These calculated values have been blurred a little, so none is exact

bixbyite Sc2O3, one F atom in place of a host O atom paired with one N atom in place of a host O atom at nearest-neighbour distance | approximate HSE06 | charge-neutral pair binding energy 2.56 eV
4H-SiC, Al occupying one Si site and the Ge_Si substitutional defect on neighbouring sites | approximate HSE06 | depth of the 0/-1 level below the CBM 2.73 eV
bixbyite In2O3 (space group Ia-3), W on In's site next to interstitial O | approximate HSE06 | fixed-charge binding energy for W_In(+3) + O_i(-2) → W_In–O_i(+1) 3.37 eV
B3 AlAs, Be on Al's site next to Be on Al's site | approximate HSE06 | (-1/-2) level measured from the valence band maximum 0.7 eV
baddeleyite-type HfO2, complex of N substituting for O and substitutional Sr on the Hf sublattice | approximate HSE06 (remark: the host may rearrange around N_O(+3); the host may rearrange around Sr_Hf(0)) | pair binding energy (N_O(+3) + Sr_Hf(0) → N_O–Sr_Hf(+3)) 2.44 eV
α-Al2O3, complex of a single Mg atom replacing Al and Ti at a site normally held by Al at nearest-neighbour separation | approximate HSE06 | binding energy (positive if they attract) (between neutral defects) 3.96 eV
β-Ga2O3 (space group C2/m), Be replacing a Ga atom paired with Li in place of one Ga atom | approximate HSE06 | (-1/-2) level measured from the valence band maximum 1.95 eV
wurtzite AlN (space group P63mc), Y substituting for Al paired with Ge at a site normally held by Al at nearest-neighbour distance | approximate HSE06 | binding energy (attraction positive) for Ge_Al(+1) + Y_Al(0) → Ge_Al–Y_Al(+1) 0.14 eV
tetragonal SrTiO3, Mg on Ti's site next to Na on Sr's site | approximate HSE06 (remark: sensitive to the host's soft mode; the perfect host can distort, which the reference lacks) | energy gain upon Mg_Ti(-2) + Na_Sr(-1) → Mg_Ti–Na_Sr(-3) -0.31 eV
monoclinic ZrO2 (space group P21/c), one Cl atom in place of a host O atom paired with Al occupying one Zr site at nearest-neighbour distance | approximate HSE06 (remark: the host may rearrange around Al_Zr–Cl_O(+4); the host may rearrange around Al_Zr(+1); the host may rearrange around Cl_O(+3)) | binding energy (attraction positive) for Al_Zr(+1) + Cl_O(+3) → Al_Zr–Cl_O(+4) 2.18 eV
hexagonal La2O3 (space group P-3m1), first-neighbour pair formed by substitutional Si on the La site and Hf at a site normally held by La | approximate HSE06 | binding energy (positive if they attract) (Hf_La(+1) + Si_La(+1) → Hf_La–Si_La(+2)) 0.02 eV
zircon-type HfSiO4, substitutional Y on the Hf site and La on the Hf sublattice on neighbouring sites | approximate HSE06 | binding energy associated with La_Hf(0) + Y_Hf(-1) → La_Hf–Y_Hf(-1) -0.05 eV